Properties predicted by machine learning for materials that may not exist (not first-principles results):

When Cs₂Sc₂Ti₃O₁₀ (Pmm2) is calculated with ML-r2SCAN, quasi-harmonic to first order, the r²SCAN orientation-averaged coefficient of linear thermal expansion at 300 K is 10.3 ×10⁻⁶ K⁻¹.